These calculated values have been blurred a little, so none is exact

Compound; System; Method; Remark; Result
baddeleyite (zirconia); magnesium-scandium pair (Mg_{Zr}–Sc_{Zr}); approximate HSE06; the host may rearrange around Mg_Zr–Sc_Zr(0); binding energy (positive if they attract) (between neutral defects) 0.53 eV
hexagonal boron nitride; nitrogen-vacancy pair (N_{B}–Vac_{B}); approximate HSE06; v_B can rearrange into a lower defect; binding energy (positive if they attract) (N_B(0) + v_B(-1) → N_B–v_B(-1)) 1.31 eV
zinc blende ZnTe; aluminum-vacancy pair (Al_{Zn}–Vac_{Te}); approximate HSE06; "Al_Zn–v_Te can rearrange into a lower defect; v_Te can rearrange into a lower defect"; binding energy (positive if they attract) (Al_Zn(+1) + v_Te(+2) → Al_Zn–v_Te(+3)) -1.03 eV
4H-silicon carbide; germanium-oxygen pair (Ge_{Si}–Oᵢ); approximate HSE06; -; binding energy (positive if they attract) (Ge_Si(0) + O_i(-2) → Ge_Si–O_i(-2)) -0.09 eV